Values estimated by a neural network for known or invented materials (not calculations).

When intermetallic Ti2V5Mo4 [C2/m, no. 12] is calculated with ML-r²SCAN, the rms Fermi velocity is 3.33 ×10⁵ m/s.